Approximate values from a learned model for real and hypothetical materials:

[ML-DFT (r2SCAN)] Zr5Fe4Ca in P4/mmm: rms Fermi velocity = 2.95 ×10⁵ m/s
[ML-DFT (r2SCAN)] NdNb3W8 in P3m1: rms Fermi velocity = 4.15 ×10⁵ m/s
[ML-DFT (r2SCAN)] YZrK3 in Pnma: rms Fermi velocity = 1.94 ×10⁵ m/s
[ML-DFT (r2SCAN)] Pu2Fe2In in P4/mbm: rms Fermi velocity = 2.02 ×10⁵ m/s
[ML-DFT (r2SCAN)] Au3Ge2Bi in P2_1/m: rms Fermi velocity = 7.9 ×10⁵ m/s
[ML-DFT (r2SCAN)] Sr3Ca9Ga20 in Amm2: rms Fermi velocity = 4.48 ×10⁵ m/s
[ML-r2SCAN+rVV10] Ru3C in Immm: rms Fermi velocity = 5.56 ×10⁵ m/s
[ML-r2SCAN+rVV10] PbCrTe2 in P4/mmm: rms Fermi velocity = 6.70 ×10⁵ m/s